# Approximate values from a learned model for possibly hypothetical materials (not calculations)

Crystal & Symmetry & Theory & Cohesive energy with SOC [eV per atom] \\
\hline
PSbSc$_{2}$ & P6$_{3}$/mmc, No. 194 & ML-r2SCAN+rVV10 & 5.08 \\